# Neural-network predictions (not first-principles results)

Calculations on ordered NiHg0.5Cd0.5 in F-43m with ML-DFT (r2SCAN) yield a plasma frequency of 5.86 eV.
Calculations on Ba9Sr3Cu4Si2 in Pmm2 with ML-DFT (r2SCAN) yield a plasma frequency of 1.34 eV.
Calculations on SrPd4Cu2 in I4/mmm with ML-DFT (r2SCAN) yield a plasma frequency of 3.89 eV.
Calculations on NiBi4TeIrO14 in Cmmm with ML-DFT (r2SCAN) yield a plasma frequency of 1.11 eV.
With ML-DFT (r2SCAN), we obtain for KNd3Ge8Ru6Pt2 in P2/c a plasma frequency of 2.67 eV.
With ML-DFT (r2SCAN), we obtain for Ta16CuS4 in P-31m a plasma frequency of 2.25 eV.
Calculations on PaAl4 in Imma with ML-DFT (r2SCAN) yield a plasma frequency of 3.23 eV.
Calculations on LaFe2Ge3C2 in R3m with ML-DFT (r2SCAN) yield a plasma frequency of 2.08 eV.
With ML-DFT (r2SCAN), we obtain for Y5Ir2Ga in I4/mcm a plasma frequency of 2.30 eV.
With ML-DFT (r2SCAN), we obtain for CrMnSi4 in F222 a plasma energy in r2SCAN of 1.46 eV.
Calculations on ordered ZrMo0.5W1.5C2 in C2/m with ML-DFT (r2SCAN) yield a plasma frequency of 3.76 eV.
Calculations on Sc6NiRu2 in Fmmm with ML-DFT (r2SCAN) yield a plasma frequency of 2.75 eV.
Calculations on Zr3Ir2Sn3 in Ima2 with ML-DFT (r2SCAN) yield a plasma frequency of 2.30 eV.
Calculations on Sr3LaSb48Rh16 in Im-3 with ML-DFT (r2SCAN) yield a plasma frequency of 1.83 eV.
Calculations on Ba3Rh2Ge4 in C2/m with ML-r²SCAN+rVV10 yield a plasma frequency of 2.69 eV.
With ML-DFT (r2SCAN), we obtain for Ca3Co2In7 in Cmmm a plasma frequency of 2.78 eV.
With ML-r²SCAN+rVV10, we obtain for Sr14Ga7Bi7C10N in R3m a plasma frequency of 2.04 eV.
With ML-DFT (r2SCAN), we obtain for Y3Au7Mg4 in C2/m a plasma frequency of 3.92 eV.
With ML-DFT (r2SCAN), we obtain for Y2Ag12In5 in Cmce a plasma frequency of 3.83 eV.
Calculations on Zr3TaN4 in P-6m2 with ML-DFT (r2SCAN) yield a plasma frequency of 4.16 eV.
Calculations on Ni5Ga2Si in I4/mmm with ML-DFT (r2SCAN) yield a plasma frequency of 4.47 eV.
With ML-r²SCAN+rVV10, we obtain for BaCuCrTe3 in Cmcm a plasma frequency of 1.20 eV.
Calculations on PaAl2Fe21 in Fm-3m with ML-DFT (r2SCAN) yield a plasma frequency of 3.13 eV.
With ML-r²SCAN, from the Fermi surface, we obtain for Ag2GaTe3 in Imm2 a mean plasma frequency of 2.80 eV.